Machine-learning estimates, not calculations

Pd3Sn(110) on top of TiO(201) by surrogate r2SCAN+rVV10 → work per unit area to separate the interface into two free surfaces 2.96 J m-2
HfH2(101) on top of Cu(110) by surrogate r2SCAN+rVV10 → work per unit area to separate the interface into two free surfaces 2.57 J m-2
I4/mmm In(101) on I4/mmm Rb2HgO2(001) by surrogate r2SCAN+rVV10 (remark: this method failed a lab check: work of separation) → work per unit area to separate the interface into two free surfaces 0.28 J m-2
TlAgTe(001) on top of SrAu2O4(110) by surrogate r2SCAN+rVV10 → work per unit area to separate the interface into two free surfaces 1.48 J m-2
Ca(110) on top of YPt2(100) by surrogate r2SCAN+rVV10 → work per unit area to separate the interface into two free surfaces 2.42 J m-2
rhombohedral GeTe(11-20) on top of SrO(100) by surrogate r2SCAN+rVV10 → work per unit area to separate the interface into two free surfaces 0.4 J m-2
TiC(100) on top of HfSiS(001) by surrogate r2SCAN+rVV10 → work per unit area to separate the interface into two free surfaces 0.46 J m-2
P63/mmc TiSe(10-10) on P41212 Ti5Si4(001) by surrogate r2SCAN+rVV10 → work per unit area to separate the interface into two free surfaces 2.61 J m-2
ZrIr3(100) on top of AlAs(110) by surrogate r2SCAN+rVV10 (remark: this method failed a lab check: work of separation) → work per unit area to separate the interface into two free surfaces 3.56 J m-2
TiO2(101) [P42/mnm] on top of La2Si2O7(001) by surrogate r2SCAN+rVV10 → work per unit area to separate the interface into two free surfaces 1.58 J m-2
AgInO2(01-12) on top of Bi2MgO6(110) by surrogate r2SCAN+rVV10 → work per unit area to separate the interface into two free surfaces 1.68 J m-2
RuAl(110) on BaWO4(001) (scheelite structure) by surrogate r2SCAN+rVV10 (remark: this method failed a lab check: a work of adhesion's change between two substrates) → reversible work per unit area to separate the interface into two free surfaces 0.62 J m-2